crystal & theory & remark & result \\
\hline
InGaAs (56.25% In)/InGaAs (62.5% In) heterostructure, (001) orientation, at the in-plane lattice constant of InP & ML-HSE06 + SOC & this method failed a lab check & VBO (In$_{0.5625}$Ga$_{0.4375}$As relative to In$_{0.625}$Ga$_{0.375}$As) -0.02 eV \\
GaAs/InAsSb (62.5% Sb) heterostructure, (110) orientation, at the in-plane lattice constant of GaAs & ML-HSE06 + SOC & this method failed a lab check & VBO (GaAs relative to InAs$_{0.375}$Sb$_{0.625}$) -1.18 eV \\